All results below come from a machine-learned surrogate that estimates what the named method would give; none is a calculation or measurement. Some random noise has been added.

As for the Mo(110)/ZrN(110) (rock salt structure) interface after the addition of an amount of O equivalent to 1/4 ML (remark: not checked against measurements), the relaxed separation work with surrogate r2SCAN comes out at 1.9 J/m².
Within the surrogate r2SCAN approximation, the interface segregation energy for an interface between TiN and SiGe(001) containing interstitial B (remark: an idealized interface) takes the value -3.85 eV.
For the Na(110)-on-CrB-type TaB(111) interface carrying 1.1e15 atoms/cm² of F (remark: not checked against measurements), surrogate r2SCAN gives the relaxed interfacial work of separation as about 0.7 J/m2.
In this work, the dopant segregation energy (positive if the dopant prefers the semiconductor interior to every interface site) for vanadium at an interstitial site at the plane of contact between Rh2Si (Co2Si type) and Si(111) (remark: an idealized interface) at the surrogate r2SCAN level is -2.4 eV.
If you need the pairing energy (isolated neutral defects minus neutral pair, positive if bound) for Br at a site normally held by N and substitutional C on the N site in adjacent positions in the bulk hexagonal BN lattice, surrogate HSE06 gives 4.90 eV.
As for one Mn atom in an interstitial position at the interface that Si(001) forms with ScGe (remark: an idealized interface), the segregation energy (final minus initial energy as the dopant leaves the semiconductor interior for the best interface site) with surrogate r2SCAN comes out at -2.0 eV.
At the surrogate r2SCAN level, the segregation energy (final minus initial energy as the dopant leaves the semiconductor interior for the best interface site) for a single F interstitial at the interface of Ge(111) with an overlayer of Pt (remark: an idealized interface) is -0.3 eV.
The surrogate HSE06 number for the interstitial-to-cluster binding energy of the Ta_i defect bound to a single BeV defect in Ge (remark: all defects neutral) is 3.5 eV.
Surrogate r2SCAN puts the best-site segregation energy (interface minus semiconductor interior) for N substituting for Si at the interface of Si(111) with an overlayer of YIn (remark: an idealized interface) at -2.2 eV.
With the surrogate r2SCAN functional, the relaxed work of separation (impurity left on the energetically preferred surface) for the W(110)/YF3(001) (β-YF3 structure) stack with 9.2e14 atoms/cm² of C between the layers (remark: not checked against measurements) works out to 0.7 J/m2.
The surrogate HSE06 value of the defect-pair binding energy (all species neutral, positive for attraction) for interstitial N paired with an extra Ta atom between lattice sites at nearest-neighbour distance in SiGe is about 2.1 eV.
For reference, the surrogate r2SCAN interfacial segregation energy (energy at the preferred interface site, taking the semiconductor interior as zero) for a single Bi atom replacing Si at the interface that SiGe(001) forms with Pd3Pb (relaxed from COD 1538795) (remark: an idealized interface) is -2.1 eV.
With the surrogate r2SCAN+rVV10 functional, the relaxed work of separation (cost per unit area of detaching the film, with the impurity on the more favourable face) for the TiN(001)/sinoite-type Si2N2O(110) junction incorporating Al at a coverage of 1/2 ML (remark: this method failed its lab check) works out to 1.8 J/m².
For reference, the surrogate HSE06 defect-pair binding energy for substitutional Ba on the Al site paired with substitutional Cl on the O site at nearest-neighbour distance in α-Al2O3 (remark: all defects neutral) is 6.3 eV.
Property: pairing energy (isolated neutral defects minus neutral pair, positive if bound); system: one W atom in place of a host Si atom directly beside the Ni_Ge substitutional defect in SiGe (F-43m); surrogate HSE06 value: 0.90 eV.
